Estimated by a model fitted to DFT

Within estimated HSE06, the C_N-Sr_Si complex in orthorhombic Si2N2O (remark: shallow levels aren't counted) is found to have a -1/-2 thermodynamic level (from VBM) of 3.27 eV.
Within ML-estimated HSE06, a nearest-neighbor pair of an Y_Al substitution and iron in place of one aluminum atom in wurtzite AlN is found to have a binding energy of the pair in charge state +1 of 0.23 eV.
The N_i defect directly beside Be on the Al sublattice in zinc-blende AlAs (F-43m) was studied in estimated HSE06, where its binding energy associated with Be_Al(-1) + N_i(+1) → Be_Al–N_i(0) equals 0.94 eV.
A vacancy on the nitrogen site paired with a Na_i interstitial in wurtzite GaN (P63mc) was studied in surrogate HSE06 (remark: shallow levels aren't counted), where its E(+2/+1) − E_VBM equals 2.4 eV.
P on Hf's site next to a vacancy of Hf in HfO2 (Pca21) was studied in ML-HSE06 (remark: shallow levels aren't counted), where its energy of the 0/-1 transition above the valence band top equals 1.68 eV.
Within ML-estimated HSE06, interstitial La atoms [+3] in BeO (wurtzite) is found to have an activation energy for migration of 2.53 eV.
Within ML-predicted HSE06, a complex of C substituting for O and a Zn atom occupying a Si site in low quartz (SiO2) (remark: shallow levels aren't counted) is found to have a ε(+1/0) − E_V of 3.46 eV.
Within surrogate HSE06, the nearest-neighbour configuration of Bi at a site normally held by C and one Sc atom in place of a host C atom in C (Fd-3m) is found to have a binding energy (positive if they attract) (Bi_C(+1) + Sc_C(0) → Bi_C–Sc_C(+1)) of 2.64 eV.